Output of a DFT surrogate for materials that may not exist:

ML-r2SCAN run on ordered Mg0.8Cd0.2S (space group I4/m, #87), (121) face finished: surface formation energy = 0.49 J/m^2